Rough figures, taken from calculations and perturbed at random

With approximate HSE06, we obtain for a complex of the N-on-O substitution and substitutional N on the O site at nearest-neighbour separation in polar orthorhombic HfO2 a complex binding energy, N_O(+1) + N_O(+1) → N_O–N_O(+2) of 2.94 eV.
With approximate HSE06, we obtain for substitutional Cl on the C site in the first coordination shell of substitutional Mg on the Si site in 4H-SiC a binding energy of the neutral pair of 5.86 eV.
Calculations on a single C atom replacing Al paired with Zn occupying one Al site at nearest-neighbour distance in α-Al2O3 with approximate HSE06 (remark: C_Al–Zn_Al(-3) has rearranged away from the named sites; the host may rearrange around C_Al–Zn_Al(-3); C_Al–Zn_Al(-6) has rearranged away from the named sites; the host may rearrange around C_Al–Zn_Al(-6); C_Al–Zn_Al(-6) may not be converged) yield a distance of the -3/-6 level below the conduction band of 1.53 eV.
With approximate HSE06, we obtain for the F_N substitutional defect and S at a site normally held by N side by side in alpha-GaN a +3/+1 thermodynamic level (from VBM) of 2.15 eV.
Calculations on the 1NN complex of the Mg-on-Zr substitution with the Mg-on-Zr substitution in baddeleyite (ZrO2) with approximate HSE06 yield a binding energy for Mg_Zr(-2) + Mg_Zr(-2) → Mg_Zr–Mg_Zr(-4) of -0.43 eV.
With approximate HSE06, we obtain for Al on the Si sublattice and the V_O defect on neighbouring sites in hafnon (HfSiO4) a transition level for +2/+1 relative to the VBM of 0.4 eV.
With approximate HSE06, we obtain for the Hf_Si-V_N complex in β-Si3N4 [P63/m] a thermodynamic -2/-3 level above the valence band of 5.52 eV.
Calculations on a single Al atom replacing Ga next to one Be atom in place of a host Ga atom in beta-Ga2O3 [C2/m] with approximate HSE06 yield a ε(+1/0) referenced to the valence band edge of 0.56 eV.
Calculations on the Au_Si-Ga_Si pair in silicon with approximate HSE06 yield a binding energy of the complex formed via Au_Si(+1) + Ga_Si(-1) → Au_Si–Ga_Si(0) of 1.15 eV.
With approximate HSE06, we obtain for a single H interstitial next to a single O vacancy in HfZrO4 [Pc] (an ordered alloy) a pair binding energy at total charge -1 of 0.37 eV.